Crystal  Symmetry  Functional  Bulk modulus B0 [GPa]
RbAlO2 (rubidium aluminate)  Pmmn  ML-r2SCAN+U+rVV10  70